Provenance: each value below was estimated by a machine-learned model emulating the named method, and none was calculated or measured. Some random noise has been added.

Our estimated r2SCAN estimate of the segregation energy (final minus initial energy as the dopant leaves the semiconductor interior for the best interface site) for the C_Si substitutional defect at the boundary between Si(001) and a film of LaPd3 (remark: an idealized interface) is about -0.45 eV.
As for an interface between Cr3Ga and Si(110) containing C at a site normally held by Si (remark: an idealized interface), the segregation energy with estimated r2SCAN comes out at -0.7 eV.
Modelling the F_i defect located at the Si(110)/Sr boundary (remark: an idealized interface) with estimated r2SCAN, one finds that the interface segregation energy (lowest-energy interface site minus semiconductor bulk site) is -4.80 eV.
Using estimated r2SCAN, we find that the interface segregation energy (lowest-energy interface site minus semiconductor bulk site) for N at a site normally held by Si at the interface that Si(110) forms with ScGe (CrB type) (remark: an idealized interface) is about -4.1 eV.
Estimated r2SCAN minimum segregation energy (interface minus semiconductor interior, at the most favourable site) for interstitial Ru at the boundary between Si(001) and a film of amorphous Zr0.7La0.3O1.85 (remark: an idealized interface; a learned potential made the glass): -0.15 eV.
For reference, the estimated r2SCAN segregation energy for a substitutional As atom placed at the Mo3Si-on-Ge(001) interface (remark: an idealized interface) is -0.9 eV.
For a substitutional Al atom at the buried interface of TaGe2-covered Si(110) (remark: an idealized interface), we find the estimated r2SCAN segregation energy per dopant atom to be -1.4 eV.
